Crystal & Space group & System & Method & Remark & Result \\
\hline
interface between Ta3Bi and HfO2 & - & - & ML-r2SCAN & a learned potential made the glass & unrelaxed work of separation 0.78 J/m^2 \\
Fe2B(001) covered by LuMg(100) & - & - & ML-r²SCAN+rVV10 & this method failed a lab check & ideal work of separation 4.18 J/m^2 \\
Ir(001) deposited on MoN(10−11) & - & - & ML-r²SCAN+rVV10 & this method failed a lab check & ideal work of separation 4.68 J/m^2 \\
MnAl2VCu6 (1 0 0) surface & Fmm2 & - & ML-r2SCAN & - & WF 4.63 eV \\
Pr3CBr5 & P-1 & neutral Pr vacancy defect (Vac(Pr)), Pr-rich growth conditions & ML-r²SCAN+rVV10 & - & defect formation enthalpy ΔHf 2.60 eV \\
CrFeH2Cl4O2 & P1 & - & ML-r²SCAN+U & - & compression modulus 20.2 GPa \\
Rh(111) deposited on NaTaO3(010) & - & - & ML-r²SCAN+rVV10 with HSE06 band edges & - & barrier height ΦBn 0.70 eV \\
Na(110) deposited on polar orthorhombic hafnia-structured ZrO2(210) & - & - & ML-r²SCAN+rVV10 & this method failed a lab check & ideal work of separation 0.87 J/m^2 \\
CoSbAs2O7 & C2 & - & ML-r²SCAN+U & - & hole effective mass mp* 6.4 m_0 \\
Ti3Nb3Ge2 & R32 & - & ML-r2SCAN & - & plasma frequency ωp 3.34 eV \\
Cu2CdGeSe4 & I-42m & N on Se's site & ML-DD-RSH-CAM & further charges may be stable & E(0/-1) - E_VBM 0.63 eV \\
LiRa2AlO4 & P213 & - & ML-r2SCAN & - & formation energy per atom -2.80 eV per atom \\